A fitted model's guesses:

At the ML-r2SCAN on a learned potential's paths level, O vacancy (Vac_O) diffusion in NbTiAuCaO6 (R3) (ion charge: -2, path: the easiest) shows an E_m of 0.76 eV.
According to an ML model of the study of adsorption in HSE06 (starting from r2SCAN's structures), the (1 0 1) surface of TiGa2O5 (Cmcm) has a HSE06 adsorption energy of H of 0.02 eV.
At the ML-r2SCAN+U, with HSE06's ε∞ level, GaAlMnO5 (Pnnm) shows a static dielectric constant κ of 10.8.
At the ML-HSE level, PdNa2N2 (P-3m1) (remark: without LO-TO splitting) shows a highest optical phonon frequency at Γ of 1435 cm-1.
At the ML-TASK level, Tl2S3 (C2) shows an estimated band gap of 1.69 eV.
At the ML-r²SCAN level, the (20-21) surface of Bi2Ge2Te5 (P-3m1) shows an ionization potential (IP) of 4.96 eV.
At the ML-r2SCAN+rVV10 with HSE06 band edges level, a Vac_P center in C7H10Gd3FNO12P3 (P-1) (remark: further charges may be stable) shows an acceptor level (0/-) above E_v of 3.40 eV.
At the ML-r2SCAN+rVV10 level, cubic C(111) on rhombohedral GeSb2Te4(0001) (remark: this method failed a lab check) shows a work of separation per unit area of 1.36 J/m².
According to ML-r2SCAN+rVV10, a neutral S vacancy in CdZn3S4 (P6/mmm) (S-rich) has a formation energy E_f of 2.97 eV.
According to ML-r2SCAN+rVV10 with HSE06 band edges, Li3PO4(010) (lithiophosphate type) with a W(110) overlayer has a Schottky barrier height for electrons of 3.84 eV.
According to ML-r2SCAN+rVV10, the (02-21) surface of B6Ga2O (P-3m1) has a surface energy γ of 1.96 J/m².
According to ML-r²SCAN, Li2Ca4SiTe3 (Pmmn) (temperature: 300) has an isotopically pure average lattice thermal conductivity at 300 K (r2SCAN, BTE) of 2.82 W/m-K.